Surrogate-model predictions

- Im-3m Nb(100) on Pa-3 SrN2O6(100): ML-predicted r²SCAN+rVV10 (remark: this method failed a lab check: work of separation) work of separation 4.72 J/m²
- hexagonal YGa₂ (0001) on top of anti-ThCr2Si2-type La₂BiO₂ (101): ML-predicted r²SCAN+rVV10 work of separation 2.12 J/m²
- cubic CoAl (110) on top of trigonal BaMg₂Sb₂ (0001): ML-predicted r²SCAN+rVV10 (remark: this method failed a lab check: work of separation) work of separation 1.73 J/m²
- cubic K₂PtCl₆ (111) on top of monoclinic ZnWO₄ (110): ML-predicted r²SCAN+rVV10 work of separation 0.49 J/m²
- tetragonal CuGaS₂ (110) on top of cubic CsBr (110): ML-predicted r²SCAN+rVV10 work of separation 0.35 J/m²
- Cr (110) deposited on YPO₄ (100) (zircon structure): ML-predicted r²SCAN+rVV10 (remark: this method failed a lab check: a work of adhesion's change between two substrates) work of separation 1.18 J/m²
- bcc Mo (100) on top of tetragonal TlAlF₄ (001): ML-predicted r²SCAN+rVV10 (remark: this method failed a lab check: work of separation) work of separation 0.51 J/m²
- L12 NbRh₃ (100) on top of hexagonal Be (0001): ML-predicted r²SCAN+rVV10 work of separation 4.83 J/m²
- cubic HfW₂ (100) on top of B2 PrMg (100): ML-predicted r²SCAN+rVV10 work of separation 3.54 J/m²
- P63/mmc Pt2Si3(0001) on Pbcn W2C(101): ML-predicted r²SCAN+rVV10 work of separation 4.07 J/m²
- trigonal MgI₂ (011̄1) on top of hexagonal CdSe (0001)A: ML-predicted r²SCAN+rVV10 work of separation 0.38 J/m²
- Cd (0001) deposited on Ni₂Si (101) (Co2Si structure): ML-predicted r²SCAN+rVV10 (remark: this method has passed no lab check, and failed one on pairs that react) work of separation 2 J/m²